Rough figures, taken from calculations and perturbed at random

Calculations on the nearest-neighbour configuration of the O vacancy and one Sr atom in place of a host Hf atom in monoclinic HfO2 (space group P21/c) with approximate HSE06 (remark: at or just beyond a band edge in HSE06) yield a -2/-3 thermodynamic level (from VBM) of 5.64 eV. With approximate HSE06, we obtain for the first-neighbour pair formed by substitutional Ge on the Si site and an extra Fe atom between lattice sites in silicon a +1/0 level, VBM-referenced of 0.42 eV. With approximate HSE06, we obtain for the nearest-neighbour pair of P on the In sublattice and one Be atom in place of a host In atom in zinc-blende InP a 0/-1 level relative to the VBM of 1.33 eV. Calculations on a complex of an extra, interstitial N atom and interstitial O in 4H-SiC with approximate HSE06 (remark: N_i–O_i can rearrange into a lower defect; the host may rearrange around N_i–O_i(+1)) yield a thermodynamic charge transition level (+1/-1) from the valence band of 1.04 eV. With approximate HSE06, we obtain for a vacant In site and one Zn atom in place of a host Ga atom on neighbouring sites in crystalline InGaZnO4, with Ga and Zn ordered in rows (remark: Zn_Ga–v_In(+1) can rearrange into a lower defect; the host may rearrange around Zn_Ga–v_In(+1); a lower state of Zn_Ga–v_In(+1) may be missing; Zn_Ga–v_In(0) can rearrange into a lower defect; the host may rearrange around Zn_Ga–v_In(0); Zn_Ga–v_In can rearrange into a lower defect) a transition level above valence band (+1/0) of 0.59 eV. With approximate HSE06, we obtain for O on F's site next to a vacancy of Ca in CaF2 (space group Fm-3m) (remark: O_F–v_Ca(+1) can rearrange into a lower defect; the host may rearrange around O_F–v_Ca(+1); the host may rearrange around O_F–v_Ca(-1); O_F–v_Ca can rearrange into a lower defect) a E(+1/-1) − E_VBM of 2.21 eV. Calculations on B substituting for Si paired with B substituting for Si at nearest-neighbour distance in beta-Si3N4 with approximate HSE06 yield a -1/-2 level, VBM-referenced of 2.23 eV. With approximate HSE06, we obtain for the nearest-neighbour configuration of the O_N substitutional defect and the Mg-on-B substitution in bulk hexagonal BN a +1/0 charge-state transition energy above the VBM of 0.66 eV. With approximate HSE06, we obtain for a nearest-neighbor pair of a missing Si atom and As at a Si site in SiGe, ordered as zinc blende (the real alloy is random) (remark: As_Si–v_Si(0) can rearrange into a lower defect; As_Si–v_Si(-1) can rearrange into a lower defect) a E(0/-1) − E_VBM of 0.82 eV. Calculations on a nearest-neighbor pair of a vacancy on the O site and S in place of one O atom in beta-Ga2O3 (space group C2/m) with approximate HSE06 (remark: S_O–v_O(+6) may not be converged; the host may rearrange around S_O–v_O(+6)) yield a +6/+4 ionization level above the VBM of -0.08 eV. With approximate HSE06, we obtain for a vacancy left by a missing O atom and Cu on the Zn sublattice side by side in wurtzite ZnO (space group P63mc) a thermodynamic +1/-1 level above the valence band of 2.28 eV. With approximate HSE06, we obtain for B at a site normally held by Si and the Na_i defect on neighbouring sites in α-quartz SiO2 a transition level for +1/0 relative to the VBM of 1 eV. With approximate HSE06, we obtain for an Al atom occupying a Si site next to an Al atom occupying a Si site in Si2N2O (space group Cmc21) a transition level above valence band (0/-1) of 0.49 eV. With approximate HSE06, we obtain for one Ge atom in place of a host Al atom next to a single Hf atom replacing Al in sapphire (Al2O3) a thermodynamic -1/-2 level above the valence band of 6.8 eV. With approximate HSE06, we obtain for a vacancy of Mg next to a vacancy of Mg in MgO (space group Fm-3m) (remark: v_Mg–v_Mg(0) can rearrange into a lower defect; the host may rearrange around v_Mg–v_Mg(0)) a thermodynamic 0/-2 level above the valence band of 0.72 eV. Calculations on a complex of substitutional F on the O sublattice and a Hf atom occupying an Al site in rhombohedral LaAlO3 (space group R-3c) with approximate HSE06 yield a transition level above valence band (+2/+1) of 5.28 eV. With approximate HSE06, we obtain for a complex of a Hf atom occupying an Al site and a Si_Al substitution in 2H-AlN a 0/-1 level, VBM-referenced of 4.82 eV. Calculations on Cu on Ga's site next to interstitial Li in zinc-blende GaAs with approximate HSE06 yield a 0/-1 ionization level above the VBM of 0.05 eV. Calculations on a vacancy left by a missing Ga atom and one F atom in an interstitial position on neighbouring sites in wurtzite GaN (space group P63mc) with approximate HSE06 (remark: v_Ga–F_i(0) can rearrange into a lower defect; v_Ga–F_i can rearrange into a lower defect) yield a location of ε(+1/0) above the valence band edge of 1.35 eV. With approximate HSE06, we obtain for a Ge atom occupying a Zr site next to a La_Zr substitution in monoclinic ZrO2 (remark: the host may rearrange around Ge_Zr–La_Zr(+1)) a transition level above valence band (+2/+1) of -0.08 eV. With approximate HSE06, we obtain for a nearest-neighbor pair of F substituting for O and an Al_Sc substitution in cubic Sc2O3 (space group Ia-3) a transition level for +1/0 relative to the VBM of 5.24 eV. Calculations on a single H interstitial next to the Te vacancy in zinc-blende CdTe (space group F-43m) with approximate HSE06 yield a +3/+1 thermodynamic level (from VBM) of 0.57 eV. With approximate HSE06, we obtain for a vacant Ge site and one C atom in place of a host Ge atom side by side in germanium a transition level above valence band (-1/-2) of 0.56 eV. With approximate HSE06, we obtain for the N_O substitutional defect immediately neighbouring a single O vacancy in hexagonal La2O3 (remark: N_O–v_O(+7) has rearranged away from the named sites; N_O–v_O(+7) may not be converged; N_O–v_O(+6) has rearranged away from the named sites; N_O–v_O(+6) may not be converged; a level of N_O–v_O may be missing) a ε(+7/+6) − E_V of 0.61 eV. Calculations on Mo substituting for W paired with N on the Se site in 2H-WSe2 (space group P63/mmc) with approximate HSE06 (remark: at or just beyond a band edge in HSE06) yield a transition level above valence band (+1/0) of -0.59 eV. With approximate HSE06, we obtain for a complex of C at a site normally held by O and the Al-on-Hf substitution at nearest-neighbour separation in Hf0.5Zr0.5O2 in hafnia's polar orthorhombic form, with Hf and Zr in alternate (001) planes (remark: the host may rearrange around Al_Hf–C_O(+5); Al_Hf–C_O(+5) may not be converged) a transition level above valence band (+5/+3) of 2.31 eV. With approximate HSE06, we obtain for Al on C's site next to Sn on C's site in diamond (C) a (+1/0) level measured from the valence band maximum of 3.47 eV. With approximate HSE06, we obtain for a missing Be atom next to a H interstitial in wurtzite BeO (space group P63mc) a -1/-3 charge-state transition energy above the VBM of 7.78 eV. Calculations on a nearest-neighbor pair of a vacancy on the oxygen site and boron at a silicon site in HfSiO4 (space group I41/amd) with approximate HSE06 yield a (0/-1) level measured from the valence band maximum of 5.75 eV. Calculations on Ga substituting for Sn paired with In substituting for Sn at nearest-neighbour distance in rutile SnO2 (space group P42/mnm) with approximate HSE06 yield a ε(-1/-2) above the valence band maximum of 1.26 eV. Calculations on a complex of substitutional F on the S site and Cl substituting for S at nearest-neighbour separation in bulk 2H-MoS2 with approximate HSE06 yield a location of ε(+1/0) above the valence band edge of 0.91 eV. Calculations on a tungsten vacancy in 2H-WS2 (space group P63/mmc) with approximate HSE06 yield a transition level above valence band (-1/-2) of 1.23 eV.